Neural-network predictions for possibly hypothetical materials (not first-principles results):

ML-r²SCAN run on NaPrP2S6 (P21/c), (100) surface, from the bulk band edges (remark: 4f levels left out) finished: E_vac − E_VBM = 6.3 eV
ML-HSE06 run on Lu1 Nd3 O6 (R-3), (21-34)-oriented surface, from the bulk band edges (remark: 4f levels left out) finished: E_vac − E_VBM = 5.6 eV
ML-r²SCAN run on O25 Ta9 V1 (I-4), (101)-oriented surface, from the bulk band edges finished: E_vac − E_VBM = 8.1 eV
ML-HSE06 run on In1 La3 Se7 Ti1 (P63), (10-10)-oriented surface, from the bulk band edges finished: E_vac − E_VBM = 4.7 eV
ML-HSE06 run on Be1 Mg1 S2 (P-4m2), (001)-oriented surface, from the bulk band edges finished: E_vac − E_VBM = 6.5 eV
ML-HSE06 run on Ag1 Mg31 O32 (P4/mmm), (001)-oriented surface, from the bulk band edges finished: E_vac − E_VBM = 4.9 eV
ML-r2SCAN+rVV10 run on K1 O4 Sc1 Si1 (Pnma), (100)-oriented surface, from the bulk band edges finished: E_vac − E_VBM = 4.4 eV
ML-HSE06 run on Fe7 O15 Ti3 (Cc), (010)-oriented surface, from the bulk band edges finished: E_vac − E_VBM = 5.4 eV
ML-r²SCAN run on Cu1 P2 (P21/c), (001)-oriented surface, from the bulk band edges finished: E_vac − E_VBM = 5.0 eV
ML-HSE06 run on Ag1 Al1 Mg2 Se4 (I-42m), (100)-oriented surface, from the bulk band edges finished: E_vac − E_VBM = 7.4 eV
ML-r2SCAN+rVV10 run on Ge1 Se1 (Cmcm), (100)-oriented surface, from the bulk band edges finished: E_vac − E_VBM = 4.7 eV
ML-HSE06 run on Ca1 O6 Sr2 W1 (I4/m), (001)-oriented surface, from the bulk band edges finished: E_vac − E_VBM = 5.8 eV
ML-r2SCAN+rVV10 run on C18H12O6Si (P-1), (001)-oriented surface, from the bulk band edges finished: E_vac − E_VBM = 5.6 eV
ML-HSE06 run on ordered Zn0.25Cd0.75Te (Amm2), (010)-oriented surface, from the bulk band edges finished: E_vac − E_VBM = 5.7 eV
ML-r²SCAN run on As1 Ca1 O6 Sb1 (P-31c), (0001)-oriented surface, from the bulk band edges finished: E_vac − E_VBM = 5.5 eV
ML-HSE06 run on O7 Ru1 Y2 (P-1), (-112)-oriented surface, from the bulk band edges finished: E_vac − E_VBM = 7.4 eV
ML-r2SCAN+rVV10 run on Li1 P1 S1 Sn1 (Pca21), (010)-oriented surface, from the bulk band edges finished: E_vac − E_VBM = 5.7 eV
ML-r2SCAN+U run on Ba1 Cr1 F4 (I4/mcm), (112)-oriented surface, from the bulk band edges finished: E_vac − E_VBM = 4.8 eV
ML-HSE06 run on Sr5Te4S (I4/mmm), (114) surface, from the bulk band edges finished: E_vac − E_VBM = 4.8 eV
ML-r2SCAN+U run on Mn7 O16 Si1 (Immm), (011)-oriented surface, from the bulk band edges finished: E_vac − E_VBM = 7.5 eV
ML-r²SCAN run on ordered Mg0.2Cd0.8Se (P3m1), (0001)-oriented surface, from the bulk band edges finished: E_vac − E_VBM = 5.9 eV
ML-r2SCAN+rVV10 run on Mg2 Ni3 Sb3 V1 (Cc), (021)-oriented surface, from the bulk band edges finished: E_vac − E_VBM = 4.3 eV
ML-HSE06 run on Co1 O5 Ti2 (Cmc21), (110)-oriented surface, from the bulk band edges finished: E_vac − E_VBM = 6.7 eV
ML-r²SCAN run on Zn2GaV3O11 (Pm), (10-1) surface, from the bulk band edges finished: E_vac − E_VBM = 8.0 eV